{"formula": "Zn2MoO4(TeO3)", "sg": "P2_1", "xc": "ML-r2SCAN", "hole mass [m_e]": 6}
{"formula": "Si3Ir2Se6O4", "sg": "P2_1/c", "xc": "ML-r2SCAN", "hole mass [m_e]": 1.4}
{"formula": "Ra2Ti5I9", "sg": "Pmm2", "xc": "ML-r²SCAN+U", "hole mass [m_e]": 4}
{"formula": "Ca2Bi2S7", "sg": "C2/c", "xc": "ML-r2SCAN", "hole mass [m_e]": 1.5}